Machine-learning estimates, not calculations

Q: What does surrogate HSE06 give for C on O's site next to interstitial Cr in monoclinic HfO2 (P21/c)?
A: The pairing energy (energy released on pairing) for C_O^{••••} + Cr_i^{••} ⇌ (C_O-Cr_i)^{••••••} is -0.76 eV.

Task: estimate the surrogate HSE06 result for a Sc–Lu defect pair (Sc_Si–Lu_Si) in 4H-carborundum.
Answer: pairing energy (energy released on pairing) for Lu_Si^{×} + Sc_Si^{×} ⇌ (Lu_Si-Sc_Si)^{×} 0.23 eV

Task: estimate the ML-r2SCAN result for Ni migration by the interstitial mechanism in In2O3 (Ia-3) (bixbyite, charge +3).
Answer: migration barrier 1.1 eV

Task: estimate the estimated r2SCAN result for interstitial Mn diffusion in β-gallium sesquioxide (neutral).
Answer: migration barrier 0.11 eV

Task: estimate the ML-HSE06 result for a Na–K defect pair (Na_i–K_i) in α-quartz silicon(IV) oxide.
Answer: pairing energy (energy released on pairing) for neutral defects 3.65 eV

Q: What does ML-estimated r2SCAN give for interstitial C diffusion in α-quartz germanium(IV) oxide (neutral)?
A: The migration barrier is 2.12 eV.

Task: estimate the surrogate HSE06 result for a Re–C defect pair (Re_Al–C_N) in wurtzite aluminium nitride.
Answer: pairing energy (energy released on pairing) for EF = Ev + Eg/2 1.66 eV

Q: What does ML-predicted HSE06 give for N on Si's site next to interstitial Mn in diamond cubic Si (Fd-3m) (remark: shallow levels aren't counted)?
A: The donor level (+1/0) above Ev is 0.54 eV.

Q: What does ML-predicted HSE06 give for a S–Mn defect pair (S_N–Mn_Ga) in wurtzite gallium mononitride (P63mc)?
A: The pairing energy (energy released on pairing) for Mn_Ga^{×} + S_N^{•} ⇌ (Mn_Ga-S_N)^{•} is 0.48 eV.

Q: What does ML-estimated HSE06 give for a C–Ag defect pair (C_i–Ag_C) in cubic diamond (carbon)?
A: The pairing energy (energy released on pairing) for Ag_C^{×} + C_i^{×} ⇌ (Ag_C-C_i)^{×} is 5.13 eV.

Q: What does ML-predicted HSE06 give for a Ni–Ga defect pair (Ni_i–Ga_As) in cubic gallium monoarsenide (remark: shallow levels aren't counted)?
A: The double acceptor level (-1/-2) above Ev is 0.97 eV.

Q: What does ML-r2SCAN give for Fe migration by the interstitial mechanism in MgO (Fm-3m) (rock-salt, charge +3)?
A: The migration barrier is 0.99 eV.